Estimates, from a fitted model

# ML-estimated total thermal conductivity [W/(m K)]; ML-estimated formation enthalpy [eV/atom]; ML-estimated rigidity [GPa]; ML-estimated Debye temperature θ_D [kelvin]; ML-estimated highest optical phonon frequency [cm-1]
Na2CaCd4Sb4 is 1.0, -0.43, 16, 180, 179
CsFeSe2 is 1.9, -0.89, 10, 160, 283
SrBi2(SeO3)4 is 1.0, -1.33, 21, 240, 828
Rb2Na3GeF9 is 1.2, -3.01, 19, 330, 583
CaMg2Si2 is 6.2, -0.37, 42, 480, 344
As2MgSn [I-42d] is 5.5, -0.37, 24, 270, 301
KTe2Bi is 0.78, -0.61, 16, 170, 132
lithium yttrium lutetium fluoride (LiY0.4Lu0.6F4) is 4.1, -4.04, 36, 380, 494
Rh2(TeO4)F2 [C2/c, No. 15] is 3.5, -1.26, 42, 330, 732
ordered Cd2Si0.25Sn0.75 is 17, 0.00, 20, 190, 185
CdIn2SiS6 is 1.2, -0.81, 19, 240, 547
TiSbPd is 3.1, -0.64, 39, 250, 241
K2Li3P3O10 is 1.7, -2.64, 23, 440, 1161
PrSbS2O [P4/nmm, No. 129] is 1.8, -1.83, 30, 250, 479
NiBiSeO is 2.9, -0.72, 33, 210, 439
N3O4 is 2.4, 0.02, 5.6, 210, 1982
ZnCr2FeO5 is 5.0, -2.09, 65, 510, 662
Li2DyC2O6F is 1.6, -2.52, 35, 460, 1579
CdFe2Se4 [Fd-3m] is 2.7, -0.46, 16, 200, 264
K2TeS2 is 1.1, -0.94, 11, 200, 350
thulium cobalt antimonide (TmCoSb) is 2.4, -0.74, 52, 270, 231
La3SmO6 is 2.3, -3.74, 49, 350, 548
strontium neodymium zinc oxide (Sr5Nd8Zn4O21) [I4/m, No. 87] is 1.9, -3.18, 63, 390, 620
Li19P3Se15Cl4 is 1.2, -1.23, 14, 250, 535
Ba2CdSeO6 is 2.9, -2.11, 56, 380, 762
Mg3Cr2Ge3SbAs7 is 2.2, -0.33, 31, 270, 346
LiZnVH2O5 is 2.0, -1.89, 23, 400, 2175
As2BeSn is 11, -0.19, 43, 350, 548
iron phosphide (FeP3) [Im-3, No. 204] is 18, -0.41, 130, 650, 512
magnesium aluminum tin oxide (Mg3Al2Sn3O12) is 4.8, -2.68, 80, 570, 808
lithium bismuth telluride (LiBiTe2) is 0.70, -0.54, 17, 170, 203
tungsten palladium sulfide (W2PdS4) is 4.9, -0.69, 37, 250, 465